* chervetite (O7Pb2V2), (010) surface plane, from the bulk band edges: ML-r²SCAN VBM depth below vacuum 7.03 eV
* AcBe2O5Sm(11-1) slab (space group P2_1/c, no. 14), from the bulk band edges: ML-r²SCAN (remark: 4f levels left out) VBM depth below vacuum 5.56 eV
* ordered Sn0.5Ge0.5Te(010) slab (space group Pmc2_1, no. 26), from the bulk band edges: ML-HSE VBM depth below vacuum 4.40 eV
* Ag3KO2(011) slab (space group Ibam, no. 72), from the bulk band edges: ML-r²SCAN VBM depth below vacuum 3.68 eV
* ordered BaSe0.5S0.5(0001) slab (space group R-3m, no. 166), from the bulk band edges: ML-r²SCAN VBM depth below vacuum 5.60 eV
* BiNd3S6(101) slab (space group P2_1/m, no. 11), from the bulk band edges: ML-r2SCAN+rVV10 (remark: 4f levels left out) VBM depth below vacuum 6.04 eV
* Ba3O7Si2(100) slab (space group I4/mmm, no. 139), from the bulk band edges: ML-r²SCAN VBM depth below vacuum 4.03 eV
* As6N12OZn4(110) slab (space group I-43m, no. 217), from the bulk band edges: ML-r²SCAN VBM depth below vacuum 6.89 eV
* AgBaSe3Y(001) slab (space group Cmcm, no. 63), from the bulk band edges: ML-r2SCAN+rVV10 VBM depth below vacuum 4.69 eV
* BaBi2CoO8(101) slab (space group P2_1/c, no. 14), from the bulk band edges: ML-HSE VBM depth below vacuum 7.13 eV
* Ga2Ge2O8Sr(102) slab (space group P2_1/c, no. 14), from the bulk band edges: ML-HSE VBM depth below vacuum 8.62 eV
* BeN2Si(101) slab (space group I-42d, no. 122), from the bulk band edges: ML-HSE VBM depth below vacuum 7.99 eV